| Formula | Space group | Method | G [GPa] |
|---|---|---|---|
| Ta$_{3}$Ag | Pnma | ML-r2SCAN | 55 |
| HoCa$_{15}$C$_{8}$ | P1 | ML-r2SCAN | 14.6 |
| Hf$_{7}$Rh$_{2}$B$_{11}$ | Pmmm | ML-r2SCAN | 189 |
| Ca$_{2}$MoSnO$_{6}$ | Fm$\bar{3}$m | ML-r2SCAN | 77 |
| TaNiPt$_{6}$ | P4/mmm | ML-r2SCAN | 101 |
| Ti$_{6}$NbAl$_{3}$ | P2$_{1}$/m | ML-r2SCAN | 58 |
| LaSiI | P$\bar{3}$m1 | ML-r2SCAN | 9.9 |
| Hf$_{4}$BN$_{3}$ | Pm$\bar{3}$m | ML-r2SCAN+rVV10 | 184 |
| CaAg$_{2}$Al | R$\bar{3}$m | ML-r2SCAN | 25.8 |
| C9H10NO9Sm | P-1 | ML-r2SCAN+rVV10 | 12.4 |
| Zn$_{3}$TcBi$_{6}$Te$_{16}$Rh$_{6}$ | I$\bar{4}$3m | ML-r2SCAN+rVV10 | 31.8 |
| La$_{3}$NiRu | Pmmn | ML-r2SCAN | 13.7 |